compound	symmetry	system	theory	remark	result
a-P₀.₅Sc₀.₅O₁.₇₁N₀.₁₉/1L WSe₂ interface	-	-	ML-r²SCAN with hybrid band edges	a learned potential made the glass; this method failed a lab check	CBO (insulator − the semiconductor) 1.92 eV
Si(111) with a ScB₂ overlayer, with P segregation	-	-	ML-r²SCAN with HSE06 band edges	this method failed a lab check	φBn 0.33 eV
HfTiIn	P2₁2₁2	(001) face	ML-r²SCAN	-	WF 4.13 eV
Mg2(Te2O5)(TeO3)	P-1	interstitial Mg	ML-HSE	further charges may be stable	trap level Et − Ev (+1/0) 2.80 eV